Estimated by a model fitted to DFT

Cr$_{2}$AlC (0001) [P6$_{3}$/mmc] on top of CaF$_{2}$ (111) [Fm$\bar{3}$m] by ML-predicted r²SCAN+rVV10 (remark: this method failed a lab check: work of separation) -> ideal work of separation (W$_{sep}$) 0.79 J/m^2
MgF$_{2}$ (110) [P4$_{2}$/mnm] on top of BP (110) [F$\bar{4}$3m] by ML-predicted r²SCAN+rVV10 -> ideal work of separation (W$_{sep}$) 0.33 J/m^2
Co$_{2}$MnGa (110) [Fm$\bar{3}$m] on top of NbBO$_{4}$ (100) [I4$_{1}$/amd] by ML-predicted r²SCAN+rVV10 (remark: this method failed a lab check: work of separation) -> ideal work of separation (W$_{sep}$) 1.61 J/m^2
TaMoN (001) [P4/nmm] on top of RuAl (100) [Pm$\bar{3}$m] by ML-predicted r²SCAN+rVV10 -> ideal work of separation (W$_{sep}$) 4.89 J/m^2
V (110) [Im$\bar{3}$m] on top of TiGe$_{2}$ (001) [Fddd] by ML-predicted r²SCAN+rVV10 -> ideal work of separation (W$_{sep}$) 4.62 J/m^2
I4/mmm Sr2TiO4(001) on R-3m NaHoS2(10-14) by ML-predicted r²SCAN+rVV10 -> ideal work of separation (W$_{sep}$) 1.4 J/m^2
Hf$_{3}$Ge$_{2}$ (111) [P4/mbm] on top of RbTmS$_{2}$ (10$\bar{1}$1) [R$\bar{3}$m] by ML-predicted r²SCAN+rVV10 (remark: this method failed a lab check: work of separation) -> ideal work of separation (W$_{sep}$) 1.7 J/m^2
K$_{3}$AuO (110) [Pm$\bar{3}$m] on top of InGaSb$_{2}$ (112) [P$\bar{4}$m2] [zincblende (110)] by ML-predicted r²SCAN+rVV10 -> ideal work of separation (W$_{sep}$) 0.31 J/m^2
Cu (111) coating on VC (001) (rock salt type) by ML-predicted r²SCAN+rVV10 (remark: this method has passed no lab check, and failed one on pairs that react) -> separation work 2.45 J/m^2
I4/mmm Cs2HgO2(110) on R-3m Cs2O(10-14) by ML-predicted r²SCAN+rVV10 -> ideal work of separation (W$_{sep}$) 0.38 J/m^2
Nb$_{3}$Sn (100) [Pm$\bar{3}$n] on top of HgIn (01$\bar{1}$2) [R$\bar{3}$m] by ML-predicted r²SCAN+rVV10 -> ideal work of separation (W$_{sep}$) 2.3 J/m^2
TiIr$_{3}$ (111) [Pm$\bar{3}$m] on top of CoGe$_{2}$ (110) [Cmce] by ML-predicted r²SCAN+rVV10 -> ideal work of separation (W$_{sep}$) 4 J/m^2
YSb (100) [Fm$\bar{3}$m] on top of Dy (10$\bar{1}$0) [P6$_{3}$/mmc] by ML-predicted r²SCAN+rVV10 -> ideal work of separation (W$_{sep}$) 1.5 J/m^2
Ni (001) coating on Li-terminated LiAlO$_{2}$ (101) (γ-LiAlO2 type) by ML-predicted r²SCAN+rVV10 (remark: this method failed a lab check: a work of adhesion's change between two substrates) -> separation work 0.96 J/m^2
SrPd$_{2}$ (100) [Fd$\bar{3}$m] on top of CoAsS (010) [Pca2$_{1}$] by ML-predicted r²SCAN+rVV10 (remark: this method failed a lab check: work of separation) -> ideal work of separation (W$_{sep}$) 1.83 J/m^2
NdAlO$_{3}$ (10$\bar{1}$4) [R$\bar{3}$c] on top of ZrO$_{2}$ (110) [Pca2$_{1}$] by ML-predicted r²SCAN+rVV10 -> ideal work of separation (W$_{sep}$) 2.61 J/m^2
LaRh$_{2}$ (110) [Fd$\bar{3}$m] on top of Bi$_{2}$O$_{3}$ (10$\bar{1}$) [P2$_{1}$/c] by ML-predicted r²SCAN+rVV10 (remark: this method failed a lab check: work of separation) -> ideal work of separation (W$_{sep}$) 1.81 J/m^2
ThP (100) [Fm$\bar{3}$m] on top of SnF$_{4}$ (001) [I4/mmm] by ML-predicted r²SCAN+rVV10 (remark: this method failed a lab check: work of separation) -> ideal work of separation (W$_{sep}$) 1.66 J/m^2
Pt (111) [Fm$\bar{3}$m] on top of InSb (100) [F$\bar{4}$3m] by ML-predicted r²SCAN+rVV10 (remark: this method failed a lab check: work of separation) -> ideal work of separation (W$_{sep}$) 2.5 J/m^2
Pnma TiB(210) on P6/mmm AlB2(10-11) by ML-predicted r²SCAN+rVV10 -> ideal work of separation (W$_{sep}$) 3.66 J/m^2
Mo$_{3}$Si (100) [Pm$\bar{3}$n] on top of SrZnF$_{4}$ (001) [I4$_{1}$/a] by ML-predicted r²SCAN+rVV10 (remark: this method failed a lab check: work of separation) -> ideal work of separation (W$_{sep}$) 0.85 J/m^2
NiSb (0001) [P6$_{3}$/mmc] on top of ScAlCO (01$\bar{1}$2) [R$\bar{3}$m] by ML-predicted r²SCAN+rVV10 (remark: this method failed a lab check: work of separation) -> ideal work of separation (W$_{sep}$) 2.01 J/m^2
Mo$_{3}$Ga (110) [Pm$\bar{3}$n] on top of HoN (100) [Fm$\bar{3}$m] by ML-predicted r²SCAN+rVV10 (remark: this method failed a lab check: work of separation) -> ideal work of separation (W$_{sep}$) 2.71 J/m^2
MgAg (111) [Pm$\bar{3}$m] on top of TiB$_{2}$ (0001) [P6/mmm] by ML-predicted r²SCAN+rVV10 -> ideal work of separation (W$_{sep}$) 3.24 J/m^2